Estimated by a model fitted to DFT

estimated DFT-r2SCAN run on 3C-silicon carbide, diffusion of interstitial Cr, q=+3 finished: migration barrier = 3.24 eV
estimated DFT-HSE06 run on wurtzite aluminum nitride (P6₃mc), O_N–Feᵢ pair (remark: shallow levels aren't counted) finished: transition level above valence band (+2/+1) = 2.47 eV
ML-estimated DFT-HSE06 run on monoclinic zirconia, Re_Zr–Beᵢ pair finished: binding energy (positive if they attract) (Re_Zr(0) + Be_i(0) → Re_Zr–Be_i(0)) = 0.81 eV
ML-estimated DFT-HSE06 run on beta-silicon nitride (P6₃/m), Zr_Si–Hᵢ pair finished: binding energy (positive if they attract) (Fermi level at the valence band's top) = 0.31 eV
estimated DFT-HSE06 run on orthorhombic disilicon dinitride oxide (Cmc2₁), Mn_Si–P_Si pair finished: binding energy (positive if they attract) (Mn_Si(-1) + P_Si(+1) → Mn_Si–P_Si(0)) = 1.23 eV
surrogate DFT-HSE06 run on monoclinic HZO (Pc), Li_Hf–Sb_Hf pair, an ordered alloy (remark: shallow levels aren't counted) finished: transition level above valence band (-2/-4) = 4.34 eV
estimated DFT-HSE06 run on diamond cubic silicon (Fd-3m), Beᵢ–Cuᵢ pair finished: binding energy (positive if they attract) (Be_i(0) + Cu_i(+1) → Be_i–Cu_i(+1)) = 0.61 eV
ML-estimated DFT-HSE06 run on hexagonal boron nitride, Cl_N–Sr_B pair (remark: shallow levels aren't counted) finished: transition level below conduction band (+3/+2) = 5.5 eV
estimated DFT-HSE06 run on sapphire (alumina), S_O–Cuᵢ pair (remark: shallow levels aren't counted) finished: transition level above valence band (+5/+4) = 0.3 eV
surrogate DFT-HSE06 run on hexagonal gallium nitride, S_N–Ta_Ga pair (remark: shallow levels aren't counted) finished: transition level below conduction band (+2/+1) = 1.08 eV
ML-predicted DFT-HSE06 run on ferroelectric orthorhombic hafnium oxide, Be_Hf–Ca_Hf pair finished: binding energy (positive if they attract) (Fermi level at the conduction band's bottom) = -0.31 eV
surrogate DFT-HSE06 run on hexagonal lanthanum oxide (P-3m1), N_O–Na_La pair (remark: shallow levels aren't counted) finished: transition level below conduction band (+2/+1) = 3.16 eV